Values estimated by a neural network for possibly hypothetical materials:

compound & space group & case & method & remark & result \\
\hline
GdGaB3PO10 & P2 & - & ML-r2SCAN & - & predicted bandgap 4.64 eV \\
non-crystalline As$_{30}$Si$_{12}$Ga$_4$Se$_{54}$ & - & - & ML-r2SCAN+rVV10 & a learned potential made the glass & energy of formation -0.19 eV per atom \\
Li$_3$ReH$_6$ & Cmc2$_1$ & (1 3 1) slab & ML-r2SCAN+rVV10 & - & IP 3.51 eV \\
Ca$_9$MgTe$_4$O$_{22}$ & P1 & (1 -1 0) slab & ML-r2SCAN & - & IP 4.98 eV \\